Surrogate-model predictions for materials that may not exist (not simulated directly)

ML-r2SCAN+rVV10 with HSE06 band edges run on antifluorite K₂Te(111)/tetragonal AlGaAs₂(100) [zincblende (110)] interface, lattice match 2 finished: valence band offset E_v(K₂Te) − E_v(AlGaAs₂) = 0.6 eV
ML-r2SCAN+rVV10 with HSE06 band edges run on Pm-3m SrTiO3(110) on P42/mnm MgF2(100) finished: valence band offset E_v(SrTiO₃) − E_v(MgF₂) = 3.4 eV
ML-r2SCAN+rVV10 with HSE06 band edges run on I4/mmm RbAgO(100) on I41/amd HfSiO4(101) finished: valence band offset E_v(RbAgO) − E_v(HfSiO₄) = 1.1 eV
ML-r2SCAN+rVV10 with HSE06 band edges run on Pnnm OsAs2(010) on P312 SrGeTeO6(11-22) finished: valence band offset E_v(OsAs₂) − E_v(SrGeTeO₆) = 3.0 eV
ML-r2SCAN+rVV10 with HSE06 band edges run on cubic BaO(100)/defect chalcopyrite ZnAl₂Te₄(100) interface finished: valence band offset E_v(BaO) − E_v(ZnAl₂Te₄) = 0.9 eV
ML-r2SCAN+rVV10 with HSE06 band edges run on Pnma LaAsTe(100) on P-3m1 ThCu2P2(0001) finished: valence band offset E_v(LaAsTe) − E_v(ThCu₂P₂) = 0.3 eV
ML-r2SCAN+rVV10 with HSE06 band edges run on trigonal CaMg₂Sb₂(0001)/orthorhombic SrCaSi(100) interface finished: valence band offset E_v(CaMg₂Sb₂) − E_v(SrCaSi) = -0.1 eV
ML-r2SCAN+rVV10 with HSE06 band edges run on P63/mmc InSe(0001) on P63/mmc MoSe2(0001) finished: valence band offset E_v(InSe) − E_v(MoSe₂) = -0.3 eV
ML-r2SCAN+rVV10 with HSE06 band edges run on cubic CaTe(100)/fluorite ThO₂(110) interface finished: valence band offset E_v(CaTe) − E_v(ThO₂) = 3.1 eV
ML-r2SCAN+rVV10 with HSE06 band edges run on rhombohedral NaTlO₂(101̄4)/trigonal BeF₂(101̄1) interface finished: valence band offset E_v(NaTlO₂) − E_v(BeF₂) = 4.5 eV
ML-r2SCAN+rVV10 with HSE06 band edges run on monoclinic ZrS₃(001)/trigonal SnS₂(0001) interface finished: valence band offset E_v(ZrS₃) − E_v(SnS₂) = 0.6 eV
ML-r2SCAN+rVV10 with HSE06 band edges run on P42/mnm GeO2(100) on Pm-3m SrTiO3(110) finished: valence band offset E_v(GeO₂) − E_v(SrTiO₃) = -0.4 eV
ML-r2SCAN+rVV10 with HSE06 band edges run on tetragonal Ba₂TiSi₂O₈(100)/zircon-type HfSiO₄(101) interface finished: valence band offset E_v(Ba₂TiSi₂O₈) − E_v(HfSiO₄) = -0.5 eV
ML-r2SCAN+rVV10 with HSE06 band edges run on hexagonal LiO(101̄2)/cubic BP(110) interface finished: valence band offset E_v(LiO) − E_v(BP) = -1.6 eV
ML-r2SCAN+rVV10 with HSE06 band edges run on cubic KBr(100)/monoclinic Ga₂Se₃(010) interface finished: valence band offset E_v(KBr) − E_v(Ga₂Se₃) = -2.0 eV
ML-r2SCAN+rVV10 with HSE06 band edges run on cubic KMgF₃(110)/pyrochlore La₂Zr₂O₇(110) interface finished: valence band offset E_v(KMgF₃) − E_v(La₂Zr₂O₇) = -3.6 eV